Machine-learning estimates, not calculations

hexagonal Zn(0001) on top of hexagonal Hf5Si3(0001) / ML-r2SCAN+rVV10 / interface separation energy 3 J/m²